crystal  theory  unrelaxed W_sep [J m⁻²]
Os(10-10)–single-layer antimonene interface  ML-r2SCAN+rVV10  3.14
monolayer MoSi2N4 on ZrSiS  ML-r2SCAN+rVV10  0.32
Au(111)–single-layer antimonene interface  ML-r2SCAN+rVV10  0.95
monolayer TiS3 on TiS2  ML-r2SCAN+rVV10  0.28